ML estimates for materials that may not exist (not simulated directly).

TiFe5 (F-43m), (111) surface | ML-r2SCAN | surface energy γ 2.52 J m⁻²
YOCl(001) surface (P4/nmm, no. 129) | ML-r2SCAN | surface energy γ 0.21 J m⁻²
IrGa8(001) surface (I4/mmm, no. 139) | ML-PBEsol | surface energy γ 0.61 J m⁻²
WCo (Cmcm), (001) surface | ML-r2SCAN | surface energy γ 2.94 J m⁻²
WO3(01-12) surface (R-3c, no. 167) | ML-r2SCAN+rVV10 | surface energy γ 0.79 J m⁻²
MoVCuC6(1-10) surface (P-1, no. 2) | ML-r2SCAN+U+rVV10 | surface energy γ 1.33 J m⁻²
V2ZnK2O7(20-1) surface (C2/c, no. 15) | ML-r2SCAN | surface energy γ 0.41 J m⁻²
TaGaF6(111) surface (Ia-3, no. 206) | ML-r2SCAN+rVV10 | surface energy γ 0.15 J m⁻²
SrCoSb2 (P21/m), (10-1) surface | ML-r2SCAN+rVV10 | surface energy γ 0.74 J m⁻²
BaNi4As2 (Cmmm), (131) surface | ML-r2SCAN | surface energy γ 0.90 J m⁻²
PbLa2Te4 (C2/m), (001) surface | ML-r2SCAN+rVV10 | surface energy γ 0.32 J m⁻²
Gd3Ti14Sn8Hg3 (Cmcm), (111) surface | ML-r2SCAN | surface energy γ 1.44 J m⁻²
SrAg8Fe4 (I4/mmm), (112) surface | ML-r2SCAN | surface energy γ 1.09 J m⁻²
Hg3Eu3S4(101) surface (Pnma, no. 62) | ML-r2SCAN | surface energy γ 0.45 J m⁻²
RhBa8P3I4(01-13) surface (R-3m, no. 166) | ML-r2SCAN+rVV10 | surface energy γ 0.48 J m⁻²
Cu4Ni5(101) surface (I4/mmm, no. 139) | ML-r2SCAN | surface energy γ 2.12 J m⁻²
In(OH)3 (R-3), (10-11) surface | ML-r2SCAN+rVV10 | surface energy γ 0.93 J m⁻²
Al2Cu3Sc(10-12) surface (P6/mmm, no. 191) | ML-r2SCAN | surface energy γ 1.63 J m⁻²
ReW2CsTe3(10-1) surface (P2_1/m, no. 11) | ML-r2SCAN+rVV10 | surface energy γ 0.25 J m⁻²
AuSr2Sc2(116) surface (I4/mmm, no. 139) | ML-r2SCAN | surface energy γ 0.65 J m⁻²
RhSi2(010) surface (Cmcm, no. 63) | ML-r2SCAN | surface energy γ 1.47 J m⁻²
weberite-type InMgNa2F7(001) surface | ML-r2SCAN | surface energy γ 0.60 J m⁻²
Zn2NBr(211) surface (I4_1/amd, no. 141) | ML-r2SCAN | surface energy γ 0.67 J m⁻²
RhPtTe4(001) surface (P2/m, no. 10) | ML-r2SCAN | surface energy γ 0.30 J m⁻²